{"compound": "Cu8Ga7TcO16", "space_group": "P1", "method": "ML-r²SCAN", "unscreened plasma energy of free electrons [eV]": 0.93}
{"compound": "TiV2WO10", "space_group": "Pc", "method": "ML-r²SCAN", "largest harvesting figure [GPa]": 1.29}
{"compound": "Sc4BiSiC2", "space_group": "P-3m1", "method": "ML-r²SCAN", "elastic constant (C33) [GPa]": 197}
{"compound": "HoAuPb", "space_group": "F-43m", "method": "ML-r²SCAN", "permittivity at 633 nm (ε1)": 13.4}
{"compound": "Pr2Nd2Zr3Sb5", "space_group": "Ama2", "method": "ML-r²SCAN", "colour CIELAB (L*)": 70.6}
{"compound": "ZnGa5Si2", "space_group": "P4_1", "method": "ML-r²SCAN", "states at the Fermi level [per eV per atom]": 0.300}
{"compound": "Sc2Mg4FeCu", "space_group": "Amm2", "method": "ML-r²SCAN", "cohesive energy [eV/atom]": 2.93}
{"compound": "K2GdSiF9", "space_group": "Imm2", "method": "ML-r2SCAN shifted to the HSE06 gap", "refractive index at 589 nm (along c)": 1.41}
{"compound": "MgSn(BO3)2", "space_group": "R-3", "system": "niobium substitutional on oxygen (NbO), in the growth that favours it most", "method": "ML-r2SCAN with HSE06 band edges", "remark": "further charges may be stable", "formation energy with Fermi level at valence band top (charge +2) [eV]": -1.09}
{"compound": "Mg3Ag12Al", "space_group": "I-4m2", "method": "ML-r²SCAN", "mean sound speed [km/s]": 2.02}
{"compound": "Ti5Ni2", "space_group": "C2/m", "method": "ML-r²SCAN", "lowest plasma frequency [eV]": 1.69}
{"compound": "Mg2Co5ZnB2", "space_group": "P4/mbm", "method": "ML-r²SCAN", "spin polarisation of current [%]": 23}